ML-r²SCAN on a learned potential's paths gives Zn diffusing interstitially in Zn$_{3}$Ag$_{2}$Sn [Cmmm] (path: the easiest) a migration barrier E$_{m}$ of 0.14 eV.
ML-r²SCAN on a learned potential's paths gives P diffusing interstitially in Hf$_{2}$InP [P6$_{3}$/mmc] (path: the easiest) a migration barrier E$_{m}$ of 1.28 eV.
ML-HSE06 on a learned potential's paths gives Ge vacancy migration in RbLuGeTeO$_{7}$ [Ima2] (ion charge: 3, path: the easiest) a migration barrier E$_{m}$ of 2.29 eV.
ML-HSE06 on a learned potential's paths predicts that Tl migration by the vacancy mechanism in Tl2S3 [Cmc21] (charge: 1, path: the easiest) has a migration barrier E$_{m}$ of 0.33 eV.
ML-HSE06 on a learned potential's paths predicts that N vacancy migration in Li$_{16}$Nb$_{2}$ON$_{8}$ [R$\bar{3}$] (ion charge: 2, path: the easiest) has a migration barrier E$_{m}$ of 1.82 eV.
ML-r²SCAN on a learned potential's paths gives Y migration by the interstitial mechanism in Y2NiIr3 [R-3m] (path: the easiest) a migration barrier E$_{m}$ of 1.04 eV.
ML-r²SCAN on a learned potential's paths gives Sn vacancy migration in TiSnPd [Fddd] (path: the easiest) a migration barrier E$_{m}$ of 0.73 eV.
ML-HSE06 on a learned potential's paths gives Ga vacancy migration in bixbyite gallium(III) oxide (ion charge: 3, path: the easiest) a migration barrier E$_{m}$ of 1.44 eV.
ML-r²SCAN on a learned potential's paths gives Te vacancy migration in Bi$_{2}$Te$_{4}$O$_{11}$ [C2/c] (ion charge: 2, path: the easiest) a migration barrier E$_{m}$ of 1.60 eV.
ML-r²SCAN on a learned potential's paths gives Ga vacancy migration in GaNbO$_{4}$ (gallium niobate) [P2/c] (ion charge: 3, path: the easiest) a migration barrier E$_{m}$ of 2.19 eV.
ML-HSE06 on a learned potential's paths gives Na migration by the vacancy mechanism in NaBaP3O9 [P-1] (charge: 1, path: the easiest) a migration barrier E$_{m}$ of 0.90 eV.
ML-r²SCAN+rVV10 on a learned potential's paths predicts that Cs migration by the vacancy mechanism in CsErSe2 [P63/mmc] (charge: 1, path: the easiest) has a migration barrier E$_{m}$ of 0.50 eV.
ML-r²SCAN on a learned potential's paths predicts that Sm migration by the interstitial mechanism in LiSmO2 [P21/c] (charge: 3, path: the easiest) has a migration barrier E$_{m}$ of 1.26 eV.
ML-HSE06 on a learned potential's paths gives Ce vacancy migration in Ce$_{7}$YC$_{4}$N$_{8}$O$_{8}$ [P$\bar{1}$] (ion charge: 3, path: the easiest) a migration barrier E$_{m}$ of 2.24 eV.
ML-HSE06 on a learned potential's paths gives In vacancy migration in In$_{6}$WO$_{12}$ [R$\bar{3}$] (ion charge: 3, path: the easiest) a migration barrier E$_{m}$ of 1.91 eV.
ML-r²SCAN+U on a learned potential's paths gives Mg migration by the interstitial mechanism in MgCu2Fe(PO4)3 [Imma] (charge: 2, path: the easiest) a migration barrier E$_{m}$ of 0.48 eV.